# Surrogate-model predictions for real and hypothetical materials

With ML-r²SCAN, we obtain for YAuAg (space group Pnma) a CIELAB lightness of 78. With ML-r2SCAN+rVV10, we obtain for Co2 Ga1 S6 Tl1 (space group R3c, No. 161) a crystallographic density Dx of 5.5 g/cm³. With ML-r²SCAN, we obtain for Mn4 O9 Ta2 (space group P-3c1, No. 165) a net magnetic moment μ of 0.00 μB/atom. Calculations on CsFeNiF6 (space group Imma) with ML-r2SCAN+U shifted to the HSE06 gap yield a refractive index nc at 589 nm of 1.6. With ML-r²SCAN, we obtain for Ag1 Ga2 Mo3 Pd12 Pt2 (space group Cmc21, No. 36) a visible light transmittance of a 10 nm film of 14 %. With ML-r²SCAN, we obtain for As2 B1 Mn2 Ru2 (space group I4/m, No. 87) a volume per atom of 14 Å3/atom. With ML-r²SCAN, we obtain for Ni1 Zn3 (space group Pnma, No. 62) a DOS at the Fermi level of 0.35 per eV per atom. Calculations on As1 Bi1 O6 Rh1 (space group P-6m2, No. 187) with ML-r²SCAN yield an estimated energy gap including spin-orbit interaction of 0.0 eV.